Values estimated by a neural network for real and hypothetical materials.

We ran ML-r2SCAN meta-GGA on BaZn2AlGe [I4mm] and found that its predicted bandgap is 0.00 eV.

When CaBeIr2H6 [Fm-3m] is calculated with ML-GGA-PBEsol, the ρ(300 K) is 10.9 μΩ-cm.

We ran an ML model of a dielectric-dependent hybrid with spin–orbit coupling on LaGa0.75Sc0.25O3/BiScO3, strained to Sr0.5Pb0.5TiO3 (001) (remark: this method failed a lab check) and found that its CBO (BiScO3 relative to LaGa0.75Sc0.25O3) is -1.92 eV.

We ran ML-HSE06 hybrid DFT on a (20-21)-oriented surface of Y2Ta3Ti2Al3N10 [#149] (from the bulk band edges) and found that its ionization potential (IP) is 3.58 eV.

We ran ML-PBE0 on Y5AlSi6O21 [#5] and found that its static ε_r is 9.2.

When monolayer ZrSe3 contacted by Au (111) is calculated with ML-r2SCAN+rVV10, the unrelaxed interfacial cleavage energy is 0.87 J m-2.

When GaAs/In0.6875Ga0.3125As0.1875P0.8125 on Zn0.575Cd0.425Se(110) is calculated with ML-HSE06 with spin–orbit coupling (remark: this method failed a lab check), the CBO (In0.6875Ga0.3125As0.1875P0.8125 relative to GaAs) is 0.14 eV.

When monolayer α-In2Se3 (tetrahedral In down) contacted by MoSi2 (110) is calculated with ML-r2SCAN+rVV10, the unrelaxed interfacial cleavage energy is 1.41 J m-2.

We ran ML-HSE06 hybrid DFT on CaHf2Ta2SiO12 [#9] and found that its electronic part of the relative permittivity (ε_el) is 3.91.

When monolayer PtSe2 contacted by As (01-12) is calculated with ML-r2SCAN+rVV10 with HSE06 band edges (remark: this method failed a lab check), the E_c − E_F at the interface is 0.56 eV.

We ran ML-r2SCAN+rVV10 on Mg3CaTe4 [#215] and found that its bulk modulus B_0 is 34.5 GPa.

When Ga3C [#115] is calculated with ML-r2SCAN meta-GGA, the Drude plasma energy ħΩ_p is 4.71 eV.

When an Ag2F (10-10) contact on monoclinic HfZrO4 (001) [ferroelectric hafnia (100)] is calculated with ML-r2SCAN+rVV10 with HSE06 band edges (remark: this method failed a lab check), the E_c − E_F at the interface is 2.70 eV.

We ran ML-r2SCAN meta-GGA on a (211)-oriented surface of Sr5Pb3F [#140] and found that its vacuum work function is 2.81 eV.

When a (010)-oriented surface of Sc5BTe5 [#12] is calculated with ML-r2SCAN+rVV10, the specific surface energy is 0.56 J m-2.

When a (013)-oriented surface of Na3La2(AsS3)3 [#38] (from the bulk band edges) is calculated with ML-r2SCAN meta-GGA, the ionization potential (IP) is 5.26 eV.

We ran ML-r2SCAN meta-GGA on a (11-1)-oriented surface of ordered Al2Se0.75S2.25 [#1] (from the bulk band edges) and found that its ionization potential (IP) is 6.53 eV.

When Li15Al2CuBi3PS14 [#2] is calculated with ML-r2SCAN meta-GGA (remark: without LO-TO splitting), the top zone-centre optical mode is 512 cm-1.

When the (102) surface of Bi2TiO5 [P4mm] (from the bulk band edges) is calculated with ML-HSE06 hybrid DFT, the ionization potential (IP) is 6.68 eV.

When InAl31N32 [#215] is calculated with ML-r2SCAN meta-GGA, the bulk modulus B_0 is 207 GPa.

When Co4Be3Si [#229] is calculated with ML-GGA-PBEsol, the modulus of rigidity (G) is 150 GPa.

We ran ML-r2SCAN with HSE06 band edges on a Sr vacancy (V(Sr)) in distrontium silicide [#62] (at the allowed chemical potentials that minimize its formation energy) (remark: further charges may be stable) and found that its ΔH_f (E_F = E_VBM + E_g/2) is 1.93 eV.

We ran ML-HSE06 hybrid DFT on Nb on Zr's site in ZrS2 [P21/c] (remark: further charges may be stable) and found that its trap level E_t − E_v (1+/0) is 1.12 eV.

We ran ML-r2SCAN+rVV10 with HSE06 band edges on monolayer α-In2Se3 (tetrahedral In down) contacted by TiN (110) (remark: this method failed a lab check) and found that its E_c − E_F at the interface is 0.26 eV.

When Al4CO4 (110) with a MgMoN2 (10-12) overlayer is calculated with ML-r2SCAN+rVV10 with HSE06 band edges, the VBO (MgMoN2 relative to Al4CO4) is 2.59 eV.

We ran ML-r2SCAN meta-GGA on the Cu–La antisite pair in La6Cu2N [#14] (charge: 0) and found that its defect formation energy E_form of a closely spaced antisite pair is 2.36 eV.

We ran ML-r2SCAN+rVV10 on Tc2H2BrCl3 [#73] and found that its effective mass (holes) is 7.1 m0.

When P-3m1 Ag2BaS2(0001) on Pm-3m KMgF3(100) is calculated with ML-r2SCAN+rVV10 with HSE06 band edges, the VBO (Ag2BaS2 relative to KMgF3) is 4.07 eV.

We ran ML-r2SCAN+rVV10 on K2CdSiTe5Pb2S [#1] and found that its effective mass (holes) is 0.72 m0.

We ran ML-r2SCAN meta-GGA on RbLa6Ga6Ge [#2] and found that its enthalpy of formation is -0.64 eV atom⁻¹.

When the interface between crystalline Ta3Pb and HfO2, interfacial oxygen 2 nm⁻² is calculated with ML-r2SCAN meta-GGA (remark: a learned potential made the glass; this method failed a lab check), the EWF is 3.89 eV.

We ran ML-r2SCAN+rVV10 on RhSi (001) covered by Pd (111) (remark: this method failed a lab check) and found that its interface separation energy is 3.78 J m-2.